# Approximate values from a learned model (not first-principles results)

ML-DFT-r2SCAN run on Na3Zr2ClO6 (Cm) finished: total (electronic + ionic) dielectric constant = 14
ML-r²SCAN and r²SCAN+rVV10 run on Mg4Te3Se (P-43m, no. 215) finished: total (electronic + ionic) dielectric constant = 7
ML-DFT-r2SCAN run on ZnHfF6 (zinc hafnium fluoride) (R-3, no. 148) finished: total (electronic + ionic) dielectric constant = 7
ML-r²SCAN and r²SCAN+rVV10 run on Cs2HgSnSe4 (cesium mercury tin selenide) (I-42m, no. 121) finished: total (electronic + ionic) dielectric constant = 9
ML-r²SCAN and r²SCAN+rVV10 run on Ba9Ca3As4Se6 (C2/m, no. 12) finished: total (electronic + ionic) dielectric constant = 16
ML-r²SCAN and r²SCAN+rVV10 run on NaLiAl2Te4 (Pc) finished: total (electronic + ionic) dielectric constant = 8
ML-DFT-r2SCAN run on Cs2CaH4 (cesium calcium hydride) (P2_1/m, no. 11) finished: total (electronic + ionic) dielectric constant = 8
ML-DFT-HSE06 run on AgPbZrNbO6 (C2/c) finished: total (electronic + ionic) dielectric constant = 85